Values estimated by a neural network for real and hypothetical materials:

compound & space group & system & functional & remark & change of the net moment by a vacancy [μB] \\
\hline
molybdenum(IV) oxide (MoO$_{2}$) & P6$_{3}$/mmc, #194 & neutral O vacancy & ML-r²SCAN & - & 0.01 \\
Al$_{3}$GaN$_{4}$ & Pm, #6 & neutral N vacancy & ML-r²SCAN & - & 1.00 \\
Au$_{2}$BaKO$_{6}$ & R32, #155 & neutral O vacancy & ML-r²SCAN & - & -0.01 \\
Tm$_{7}$NO$_{10}$ & P-1, #2 & neutral Tm vacancy & ML-r²SCAN & 4f moments left out & 1.12 \\
Rb2LiAu3I8 & C2/c & neutral I vacancy & ML-r2SCAN+rVV10 & - & 1.00 \\
LaFe2Al & Pmma & neutral La vacancy & ML-r²SCAN & - & 0.67 \\
Al$_{4}$GaCo$_{2}$Mn & R-3m, #166 & neutral Mn vacancy & ML-r²SCAN & - & 2.92 \\
NbTi$_{3}$N$_{4}$ & R-3m, #166 & neutral N vacancy & ML-r²SCAN & - & 0.00 \\
CrLiGe$_{2}$O$_{6}$ & C2/c, #15 & neutral O vacancy & ML-r2SCAN+U & - & 0.00 \\
LaSc2Cu12Ag3 & Fm-3m & neutral Cu vacancy & ML-r²SCAN & - & 0.00 \\
sodium metatantalate (NaTaO$_{3}$) & R3m, #160 & neutral O vacancy & ML-r²SCAN & - & 0.01 \\
Sc$_{7}$Zr$_{2}$Mg$_{2}$YN$_{12}$ & C2/m, #12 & neutral N vacancy & ML-r²SCAN & - & 0.00 \\